Values estimated by a neural network for possibly hypothetical materials (not first-principles results).

ML-r²SCAN + spin-orbit coupling gives MgYAuSe3 (space group C2/m) a spin splitting of the valence band of 0.00 meV.

ML-r²SCAN+rVV10 predicts that AcCeNa₂S₄ (space group P2/m) has a theoretical density of 4.35 g cm⁻³.

ML-r2SCAN gives NdNpMnCrS6 (space group P-1) a polaron effective mass m*_p (electron) of 2.13 m₀.

ML-r2SCAN gives AlAuHf₂C (space group P4/mmm) a Poisson's ratio ν of 0.252.